{"formula": "Ti8Si3As10S3", "sg": "P-42m, No. 111", "xc": "ML-r2SCAN meta-GGA", "plasma frequency [eV]": 2.96}
{"formula": "Ti8CO3", "sg": "C2/m, No. 12", "xc": "ML-r2SCAN meta-GGA", "shear modulus [GPa]": 107}
{"formula": "ZrMnCuSe4", "sg": "Imma, No. 74", "xc": "ML-r2SCAN meta-GGA", "bulk modulus [GPa]": 68}
{"formula": "Fe3In4Ag", "sg": "I4/mmm", "case": "(211) surface", "xc": "ML-r2SCAN meta-GGA", "surface energy [J/m2]": 0.79}
{"formula": "LaMg3Zn2", "sg": "P4/mmm", "xc": "ML-r2SCAN meta-GGA", "predicted band gap [eV]": 0.00}
{"formula": "Ni2HgTi3P6O24", "sg": "P21/c, No. 14", "xc": "ML-r²SCAN+U", "bulk modulus [GPa]": 107}
{"formula": "Cu2ZnSnSe4(100) [I-4]/InAs(100) [F-43m] interface", "xc": "ML-r²SCAN+rVV10 with HSE06 band edges", "valence offset (film less substrate) [eV]": 0.04}
{"formula": "AlPd3", "sg": "P4/mbm, No. 127", "xc": "ML-r2SCAN meta-GGA", "predicted band gap [eV]": 0.00}
{"formula": "single-layer GaSe in contact with Re(0001)", "xc": "ML-r²SCAN+rVV10", "unrelaxed work of separation [J/m²]": 1.00}
{"formula": "AgNiCl3", "sg": "Cmcm", "case": "(130) surface, from the bulk band edges", "xc": "ML-r²SCAN+U", "ionization energy [eV]": 6.67}
{"formula": "Pb4SrO5", "sg": "P4/n, No. 85", "xc": "ML-HSEsol", "static permittivity": 11.6}
{"formula": "MoTe2(001) [P21/m] on a CdCl2(0001) [R-3m] substrate", "xc": "ML-r²SCAN+rVV10", "remark": "this method failed a lab check", "work of separation [J/m²]": 0.24}
{"formula": "GaAsO4·H2O", "sg": "C2/c, No. 15", "case": "H_{i} defect", "xc": "ML-HSE06 hybrid DFT", "remark": "further charges may be stable", "transition level above valence band (+1/0) [eV]": 4.22}
{"formula": "Ge5H5BO4", "sg": "P21/c, No. 14", "xc": "ML-r²SCAN+rVV10", "hole mass [m_e]": 1.85}
{"formula": "niobium trisulphide", "sg": "P-1, No. 2", "case": "Co_{S} defect", "xc": "ML-DD-RSH-CAM", "remark": "further charges may be stable", "transition level above valence band (0/-1) [eV]": 0.91}
{"formula": "Al0.125Ga0.875As0.75Sb0.25/AlxGa1−xSb (x = 0.4375) heterostructure, strained to InAs0.75Sb0.25 (001)", "xc": "ML-HSE06 with spin–orbit coupling", "remark": "this method failed a lab check", "hole barrier from the first layer into the second [eV]": 0.07}
{"formula": "Mo2ZnY2Ba2O12", "sg": "R-3, No. 148", "xc": "ML-r2SCAN meta-GGA", "bulk modulus [GPa]": 111}
{"formula": "(112) Sn7Ir2Ru surface", "sg": "I4/mmm, No. 139", "xc": "ML-r2SCAN meta-GGA", "work function [eV]": 4.36}
{"formula": "Ni2Cs4Po2Te7", "sg": "C2/m, No. 12", "xc": "ML-r2SCAN meta-GGA", "bulk modulus [GPa]": 18.3}
{"formula": "Os(0001)–NbSi2(11−21) interface", "xc": "ML-r²SCAN+rVV10", "remark": "this method failed a lab check", "work of separation [J/m²]": 4.76}
{"formula": "single-layer ZrS3 in contact with TiTe2", "xc": "ML-r²SCAN+rVV10", "unrelaxed work of separation [J/m²]": 0.28}
{"formula": "(110) GaGdBa3S6 surface", "sg": "I-42m, No. 121", "case": "from the bulk band edges", "xc": "ML-HSE06 hybrid DFT", "ionization energy [eV]": 5.15}
{"formula": "(102) Be4ZnSe5 surface", "sg": "I-4, No. 82", "xc": "ML-r²SCAN+rVV10", "ionization energy [eV]": 6.23}
{"formula": "silicon magnesium tungsten oxide glass (Si0.56Mg0.31W0.13O1.82)", "xc": "ML-r²SCAN+rVV10", "remark": "a learned potential made the glass", "density [g/cm³]": 3.30}